Task: estimate the ML-r2SCAN+rVV10 result for Zn2AsI in Pbam.
Answer: isotope-pure κ_ph at T = 300 K, averaged over directions (BTE, r2SCAN) 0.95 W/(m K)

Q: What does ML-r2SCAN with hybrid band edges give for a-Zr0.8Ba0.2O1.8 on a GaN substrate (remark: a learned potential made the glass; this method failed a lab check)?
A: The conduction band offset of the insulator with respect to the semiconductor is 1.69 eV.